Rough figures, taken from calculations and perturbed at random

According to approximate DFT-HSE06, a nitrogen-for-oxygen substitution neighboring a vacant oxygen site (N<sub>O</sub>–Va<sub>O</sub>) in alpha-Al<sub>2</sub>O<sub>3</sub> has a binding energy E<sub>b</sub> (n-type limit, E<sub>F</sub> = E<sub>c</sub>, energy released on pairing) of -0.25 eV.

At the approximate DFT-HSE06 level, a barium-for-hafnium substitution neighboring a carbon-for-oxygen substitution (Ba<sub>Hf</sub>–C<sub>O</sub>) in monoclinic HfO<sub>2</sub> (remark: the host may rearrange around Ba_Hf–C_O(+6); Ba_Hf–C_O(+6) may not be converged; the host may rearrange around Ba_Hf(+1); a lower state of Ba_Hf(+1) may be missing; the host may rearrange around C_O(+6); C_O(+6) may not be converged) shows a binding energy E<sub>b</sub> (Fermi level at the host's own trapped hole's level, energy released on pairing) of 1.27 eV.

According to approximate DFT-HSE06, a nitrogen-for-carbon substitution neighboring a vacant carbon site (N<sub>C</sub>–Va<sub>C</sub>) in 3C-SiC has a binding energy E<sub>b</sub> (n-type limit, E<sub>F</sub> = E<sub>c</sub>, energy released on pairing) of 0.49 eV.

At the approximate DFT-HSE06 level, Al on Zr's site next to Ta on Zr's site in monoclinic ZrO2 (space group P21/c) shows a binding energy E<sub>b</sub> (neutral pair from neutral constituents, energy released on pairing) of 3.78 eV.

At the approximate DFT-HSE06 level, As on Si's site next to Te on Si's site in diamond cubic Si (space group Fd-3m) shows a binding energy E<sub>b</sub> (As<sub>Si</sub>[+] + Te<sub>Si</sub>[+] → (As<sub>Si</sub>-Te<sub>Si</sub>)[2+], energy released on pairing) of -0.92 eV.